Estimates, from a fitted model

Each compound, then its ML-estimated volume modulus [GPa]
Ni4Sn2.93Sb9.07 is 80
orthorhombic CaNi2SbN (Cmcm, #63) is 110
NdRu4Si12 is 170
RuGeO4 is 240
SrSiH6 is 37
Ba3Eu4Al2P6O27 is 100
Mo2O5 is 42
CePd0.5Cu0.5Al3 is 90
La5VS2O8 is 110
SrCuAsHO5 is 72
Ti3NbGa is 130
MnCr2In is 100
BRu2 is 320
Eu5SiBr6O4 is 39
PdGe2 is 120
NdGdO3 is 140
Er2Si9Ge36C is 79
CsZnF3 is 43
KEuF3 is 44
NaTeO3 is 65
Fe6P3O16 is 160
As2N4O is 24
R-3 TbTe16O44 is 60
TbBiO3 is 90